At the ML-r²SCAN+rVV10 with HSE06 band edges level, gold(111) bonded to Ti-terminated calcium titanate (010) shows an n-type Schottky barrier of 1.0 eV.